Machine-learning estimates, not calculations

{"formula": "HfO2", "sg": "Pca21", "case": "Lu_Hf-O_i complex", "xc": "estimated HSE06", "defect-pair binding energy for Lu_Hf(-1) + O_i(0) → Lu_Hf–O_i(-1) [eV]": 0.28}
{"formula": "α-Al2O3", "case": "Be in place of one Al atom paired with La in place of one Al atom", "xc": "ML-HSE06", "binding energy (positive if they attract) (between neutral defects) [eV]": 0.95}